Surrogate-model predictions

With estimated r2SCAN+rVV10, we obtain for Fm-3m PbS(111) on Pmn21 Ag3PS4(010) a work of separation of 0.29 J/m².

With estimated r2SCAN+rVV10, we obtain for a Sb2Te(0001) (P-3m1)/LaGa2(0001) (P6/mmm) stack a work of separation of 2.04 J/m².

With estimated r2SCAN+rVV10, we obtain for P6/mmm LaZn5(0001) on C2/m Sc2Si2O7(110) (remark: this method failed a lab check: work of separation) a work of separation of 0.99 J/m².

With estimated r2SCAN+rVV10, we obtain for a Ni(111) (Fm-3m)/AlP(110) (F-43m) stack (remark: this method failed a lab check: work of separation) a work of separation of 2.51 J/m².